Estimated by a model fitted to DFT

Fd-3m LaNi2(111) on I4/mmm TiAl3(001); ML-predicted r2SCAN+rVV10; work of separation: 2.59 J m⁻²
Ba(110) on TaC(001) (rock salt structure); ML-predicted r2SCAN+rVV10 (remark: this method has passed no lab check, and failed one on pairs that react); work of separation: 1.35 J m⁻²